Surrogate-model predictions

| Crystal | Functional | Remark | Work of separation [J/m²] |
|---|---|---|---|
| Fddd Sc2Se3(001) on P-4m2 InGaSb2(100) [zincblende (110)] | surrogate r2SCAN+rVV10 | - | 0.5 |
| P4/mmm CoPt(101) on P212121 Rb2S5(001) | surrogate r2SCAN+rVV10 | this method failed a lab check: work of separation | 1.7 |
| P6₃/mmc WS₂(0001)/R3̄c InBO₃(101̄1) junction | surrogate r2SCAN+rVV10 | - | 0.3 |
| I4/mcm Fe₂B(211)/P6/mmm TaB₂(101̄2) junction | surrogate r2SCAN+rVV10 | - | 3.9 |
| P4/nmm ZrSiS(001)/P6₃mc MoN(101̄0) junction | surrogate r2SCAN+rVV10 | - | 1.2 |
| Pm3̄n V₃Sb(111)/P6₃22 Ni₃N(0001) junction | surrogate r2SCAN+rVV10 | - | 4.9 |
| Os(0001)/zinc blende-structured SiC(110) | surrogate r2SCAN+rVV10 | this method failed its lab check | 4.1 |
| Pnma Cr₃C₂(001)/Pm3̄m SmRh(110) junction | surrogate r2SCAN+rVV10 | - | 3.5 |
| P3̄m1 SrMg₂Sb₂(0001)/R3̄m RbNdS₂(101̄4) junction | surrogate r2SCAN+rVV10 | - | 0.7 |
| P6̄2m Pt₂Ge(112̄1)/P6₃/mmc Pt₂B(0001) junction | surrogate r2SCAN+rVV10 | - | 3.3 |
| Pm-3m NdCd(110) on P-4m2 Si3Ge(112) [diamond structure (110)] | surrogate r2SCAN+rVV10 | this method failed a lab check: work of separation | 2.5 |
| Pmc21 AlGaN2(100) [wurtzite (11-20)] on P4/nmm LaCuOS(101) | surrogate r2SCAN+rVV10 | - | 1.2 |
| Fm3̄m ZrN(100)/Pm3̄n Mo₃Ga(100) junction | surrogate r2SCAN+rVV10 | - | 3 |
| Pm3̄m MgPd(100)/I4/mcm Ta₂Si(211) junction | surrogate r2SCAN+rVV10 | - | 3.6 |
| Pnma BaCu₂Se₂(101)/R3̄m Sb₂Te₂Se(0001) junction | surrogate r2SCAN+rVV10 | - | 0.4 |
| Fd3̄m HfMo₂(110)/Fm3̄m Ir(110) junction | surrogate r2SCAN+rVV10 | - | 6.8 |
| Fm3̄m TaN(100)/C2/m NbAs₂(001) junction | surrogate r2SCAN+rVV10 | - | 3 |
| P21/c TaON(100) on P-3m1 BaMg2P2(0001) | surrogate r2SCAN+rVV10 | - | 1 |
| TiN(001) on RuB2(210) (ruthenium diboride structure) | surrogate r2SCAN+rVV10 | this method has passed no lab check, and failed one on pairs that react | 1.9 |
| Pmn2₁ Cu₂MgSiS₄(110)/Pnnm RuSb₂(010) junction | surrogate r2SCAN+rVV10 | - | 0.5 |
| P6/mmm YSi₂(112̄0)/P3̄1m PbSb₂O₆(101̄1) junction | surrogate r2SCAN+rVV10 | this method failed a lab check: work of separation | 1.8 |
| I4₁/a ZrGeO₄(112)/I4₁/amd YPO₄(100) junction | surrogate r2SCAN+rVV10 | - | 1.9 |
| Fm-3m Ir(110) on P6/mmm YSi2(10-11) | surrogate r2SCAN+rVV10 | - | 4.8 |
| Cmcm ScGe(001)/Cmcm HfTe₅(021) junction | surrogate r2SCAN+rVV10 | - | 1.3 |
| P-62m Pd2Ge(11-21) on P63/mmc K3P(10-10) | surrogate r2SCAN+rVV10 | this method failed a lab check: work of separation | 1 |
| Fm3̄m LiBr(110)/Cmc2₁ Rb₂Se₃(010) junction | surrogate r2SCAN+rVV10 | - | 0.3 |
| F4̄3m GaN(110)/F4̄3m TaRuSb(110) junction | surrogate r2SCAN+rVV10 | - | 2.5 |
| Pm3̄n Mo₃Ge(100)/I4/mmm VNi₃(001) junction | surrogate r2SCAN+rVV10 | - | 5 |
| Pmn2₁ Cu₂MgSiSe₄(110)/P6₃mc AlN(101̄0) junction | surrogate r2SCAN+rVV10 | - | 1 |
| P6/mmm ZrB₂(112̄0)/Fd3̄m LuRh₂(110) junction | surrogate r2SCAN+rVV10 | - | 4.6 |
| Fm3̄m Al(100)/I4/m Zr₅Te₄(100) junction | surrogate r2SCAN+rVV10 | - | 0.7 |
| I4/mcm Mo2B(101) on P6/mmm LaCu2(0001) | surrogate r2SCAN+rVV10 | - | 3.9 |